Estimates, from a fitted model

For each compound: ML-estimated static relative permittivity; ML-estimated volume per atom [Å³ per atom]
O9TlV3Zn is 12.1 15.32
HoZrO3 is 17.9 12.81
BaBi5Na3O10 is 24.7 17.16
Cs6Co3NCl15 is 5.7 30.5
MoS2O9 is 7.4 13.83
Sr3LaCuReWO12 [R-3m] is 23.7 13.57
AsBi5O10 is 32.7 15.67
Ti3SnSe8 is 47.0 22.8